Machine-learning estimates for known or invented materials (not first-principles results)

With ML-r2SCAN+rVV10, we obtain for trigonal Ba2TeCl2 (P-3m1) a mean lattice thermal conductivity with one isotope of each element at 300 K by the Boltzmann equation in r2SCAN of 2.7 W/(m K).

With ML-r2SCAN, we obtain for LiScO2 (P21/c) (remark: without LO-TO splitting) a top optical phonon of 663 cm⁻¹.

Calculations on orthorhombic Cs2InAsSe(101) surface (Ima2) with ML-r2SCAN+rVV10 yield a surface energy of 0.3 J/m².

With ML-HSE06, we obtain for monoclinic SnGe2O6 (C2/c) (remark: without LO-TO splitting) a top optical phonon of 959 cm⁻¹.

With ML-r2SCAN+rVV10, we obtain for a CuZn(110) coating on Li-terminated lithium aluminate (101) (γ-LiAlO2 type) (remark: this method failed a lab check) a work of separation of 0.6 J/m².

Calculations on monolayer PtTe2 on Ru(11-20) with ML-r2SCAN+rVV10 with HSE06 band edges (remark: this method failed a lab check) yield an electron barrier of 1.2 eV.

Calculations on gallium(II) sulfide (0001) on top of magnesium silicon arsenide (100) with ML-r2SCAN+rVV10 with HSE06 band edges yield a valence offset (film less substrate) of -0.8 eV.

Calculations on Zn0.8125Cd0.1875Se/Hg0.3125Mg0.6875S on GaAs(110) with ML-HSE06 + spin-orbit coupling (remark: this method failed a lab check) yield an electron barrier from the first layer into the second of -0.3 eV.